Machine-learning estimates, not calculations

ZnSe, +1 state of interstitially diffusing P, zinc-blende by ML-estimated r2SCAN -> migration barrier 0.67 eV
GaN, W_Ga + V_Ga complex in the -2 charge state, wurtzite by estimated HSE06 -> hopping barrier for long-range diffusion 2.86 eV
ZrO2 (P42/nmc), S migration by the vacancy mechanism, tetragonal, on O's site, paired with a vacancy of O, charge 0 by ML-predicted HSE06 -> long-range migration barrier 2.7 eV
In2O3, Hf_int [+2], bixbyite by surrogate r2SCAN -> hopping barrier for long-range diffusion 1.93 eV
SiC (P63mc), Li(Si) diffusing via V(Si) with charge -1, 4H by surrogate r2SCAN -> activation energy for migration 4.16 eV
bixbyite Sc2O3, interstitially diffusing F [-1] by estimated HSE06 -> migration energy 1.52 eV
zinc-blende CdTe, +4 state of interstitial Ti atoms by ML-predicted r2SCAN -> kinetic barrier to long-range diffusion 1.34 eV
HfSiO4, interstitial Zn atom in the +1 charge state, zircon-type by ML-estimated HSE06 -> migration barrier 0.19 eV
anatase TiO2, Ni interstitial in the +3 charge state by ML-r2SCAN -> migration barrier 0.98 eV
GeO2 (P42/mnm), Te_O-V_O pair, q = +2, rutile by surrogate r2SCAN -> migration barrier 3.05 eV